At the ML-hybrid DFT (HSE06) level, Zn₂InAsS₂ (#36) shows an estimated E_gap of 1.94 eV.
According to ML-DFT (r2SCAN), the Rb₂Al₂As₂O₇(112̄0) surface (#164) has a γ_surf of 0.85 J/m^2.
At the ML-hybrid DFT (HSE06) level, Cs₃MnCr₄Sb₂O₁₄ (#2) shows an estimated E_gap of 3.19 eV.
According to ML-DFT (r2SCAN), TlAlGeS₃ (#11) (remark: without LO-TO splitting) has an ω_max(Γ) of 393 cm⁻¹.
According to ML-r2SCAN+rVV10, Cs2TlCa2Cl7 (P-1) has a CBM effective mass of 1.20 m₀.
At the ML-DFT (r2SCAN) level, the CsAgIn₂Te₄(310) surface (#15) (from the bulk band edges) shows a valence band maximum below the vacuum level of 4.93 eV.
According to ML-DFT (r2SCAN), Ti₂₀Mn₂Nb₃C₁₈ (#166) has a free-carrier plasma frequency of 2.10 eV.
At the ML-DFT (r2SCAN) level, Ca₂H₂Te (#139) shows a ΔE_f of -1.14 eV/atom.
At the ML-DFT (r2SCAN) level, PtSn4 on InGaAs2(110) shows an interfacial energy of 0.59 J/m^2.
At the ML-DFT (r2SCAN) level, a neutral silicon vacancy in Sc₂Fe₂Si₃ (#63) (Si-rich) shows a defect formation enthalpy ΔH_f of 2.47 eV.
At the ML-DFT (r2SCAN) level, amorphous Ta₂O₅-doped CaO (20.5 mol% Ta₂O₅) (remark: a learned potential made the glass) shows a static dielectric constant ε_0 of 14.9.
According to ML-r2SCAN+U+rVV10, Co(H₂SeO₃)₂I₂·2H₂O (#14) has an effective mass of a hole (m*_h) of 7.2 m₀.
At the ML-r2SCAN with HSE06 band edges level, the ErAu₂–GaN(101̄0) interface (remark: this method failed a lab check; 4f levels left out) shows a Schottky barrier height for electrons of 0.80 eV.
At the ML-DFT (r2SCAN) level, TaMo (#227) shows an orientation-averaged linear expansion coefficient α(300 K) of 5.6 10⁻⁶/K.
At the ML-DFT (r2SCAN) level, crystalline HfAlN₂/a-SiO₂ (remark: a learned potential made the glass) shows a work of separation with slabs frozen at the interface geometry of 2.03 J/m^2.
At the ML-DFT (r2SCAN) level, aluminum containing dissolved tungsten at 700 kelvin shows a free energy of grain boundary segregation of -0.35 eV.